## interface between V2AlC and ZnO(000-1)
ML-r2SCAN with HSE06 band edges results
remark: this method failed a lab check
electron injection barrier: -0.04 eV

## HfBOxNy glass (Hf:B = 92:8, O:N = 80:20)
ML-r²SCAN results
remark: a learned potential made the glass
zero-frequency dielectric constant: 20.5